Values estimated by a neural network for possibly hypothetical materials:

With ML-r2SCAN with HSE06 band edges, we obtain for the C(N) defect in N4Si3 (#227) (remark: further charges may be stable) a donor ionization energy (+/0) of 3.6 eV.
Calculations on H on Sn's site in SnB4O7 (Pmn21) with ML-HSE06 (remark: further charges may be stable) yield a donor ionization energy (+/0) of 2.8 eV.
With ML-r2SCAN+rVV10 with HSE06 band edges, we obtain for the N(S) defect in P6S18Zn4 (#12) (remark: further charges may be stable) a donor ionization energy (+/0) of 2.5 eV.
With ML-DD-RSH-CAM, we obtain for the Br(S) defect in GaNb4S8 (#160) (remark: further charges may be stable) a donor ionization energy (+/0) of 0.1 eV.
Calculations on the Cl(O) defect in Al3Ge2O14SbSr3 (#150) with ML-HSE06 (remark: further charges may be stable) yield a donor ionization energy (+/0) of 1.2 eV.
Calculations on the F(S) defect in S2Si (#205) with ML-HSE06 (remark: further charges may be stable) yield a donor ionization energy (+/0) of 0.6 eV.
Calculations on Cl on S's site in NiGeS3 (C2/m) with ML-r2SCAN+rVV10 with HSE06 band edges (remark: further charges may be stable) yield a donor ionization energy (+/0) of 0.7 eV.
With ML-HSE06, we obtain for the O(i) defect in CsGdO2 (#166) (remark: further charges may be stable) a donor ionization energy (+/0) of 3.6 eV.
Calculations on the Se(N) defect in Ba2GaGeN (#11) with ML-r2SCAN+rVV10 with HSE06 band edges (remark: further charges may be stable) yield a donor ionization energy (+/0) of 0.0 eV.
Calculations on the Cl(Se) defect in CdSe (#186) with ML-r2SCAN+rVV10 with HSE06 band edges (remark: further charges may be stable) yield a donor ionization energy (+/0) of 0.0 eV.
Calculations on the Cl(S) defect in S4SrY2 (#62) with ML-r2SCAN with HSE06 band edges (remark: further charges may be stable) yield a donor ionization energy (+/0) of 0.0 eV.
Calculations on interstitial Te in CdZn3Te4 (Pmn21) with ML-r2SCAN+rVV10 with HSE06 band edges (remark: further charges may be stable) yield a donor ionization energy (+/0) of 1.8 eV.
Calculations on the Na(i) defect in Na4O5U (#87) with ML-HSE06 (remark: further charges may be stable) yield a donor ionization energy (+/0) of 0.9 eV.
Calculations on the Ni(W) defect in MoSe4W (#187) with ML-r2SCAN+rVV10 with HSE06 band edges (remark: further charges may be stable) yield a donor ionization energy (+/0) of 1.2 eV.
With ML-HSE06, we obtain for the O(i) defect in BeHgO2 (#1) (remark: further charges may be stable) a donor ionization energy (+/0) of 1.8 eV.
With ML-r2SCAN with HSE06 band edges, we obtain for Se on P's site in In3GaP4 (P-43m) (remark: further charges may be stable) a donor ionization energy (+/0) of 0.0 eV.